Learned estimates of DFT results for materials that may not exist (not calculations).

Compound  Space group  System  Method  Remark  Result
bilayer TiTaS4  -  -  ML-r2SCAN+rVV10  this method failed a lab check  ideal work of separation 0.34 J/m^2
Zr2WIn  P4/mmm  -  ML-r²SCAN  -  estimated band gap E_g 0.0 eV
FePtPaO6  P-31c  -  ML-r2SCAN+U  without LO-TO splitting  top zone-centre optical mode 710 cm^-1
SrPb2O3  P-3  -  ML-r2SCAN, over all directions  -  average electron effective mass 0.7 m0
Ge (001) with a ZrIr2 overlayer  -  -  ML-r2SCAN with HSE06 band edges  this method failed a lab check  Φ_Bn 0.4 eV
InAs/Cd0.9375Mg0.0625S0.9375Se0.0625 interface (substrate: InP(001))  -  -  ML-HSE06+SOC  this method failed a lab check  conduction-band edge of Cd0.9375Mg0.0625S0.9375Se0.0625 above that of InAs 0.3 eV
Ti  P6_3/mmc  dilute Sr solute  ML-r²SCAN  -  impurity solution energy relative to its pure element 3.3 eV
RbIO3 (11-20) (R3m)/ZnO (0001)A (P6_3mc) junction  -  -  ML-r2SCAN+rVV10 with HSE06 band edges  -  valence-band edge of RbIO3 above that of ZnO -0.3 eV